Machine-learning estimates, not calculations

| Crystal | Space group | System | Functional | Remark | Transition level above valence band (-1/-2) [eV] |
|---|---|---|---|---|---|
| HfO2 | Pca21 | vacancy of Hf next to interstitial Ni | surrogate HSE06 | shallow levels aren't counted | 2.1 |